# Neural-network predictions for materials that may not exist

the MgV2O6(001)/PbZrO3(011) interface was studied in ML-r2SCAN+rVV10 with HSE06 band edges, where its Ev(MgV2O6) - Ev(PbZrO3) equals -1.3 eV.